Estimates, from a fitted model

# ML-estimated band gap [eV]; ML-estimated modulus of compression [gigapascals]
CaBiBrO2: 3.45 44.8
FeSb2S: 0.33 74
Cs1 O3 Re1 Se1: 2.42 16.6
BaMn1.92Pd0.08As2: 0.76 46.4
C4 Na2 O8 Zr1: 3.95 36.8
Al4 Mo1 S6 Se2: 2.38 34.6
Ag2 Cd1 Se4 Si1: 2.01 52
Al1 As1 Se1 Zn1: 2.46 70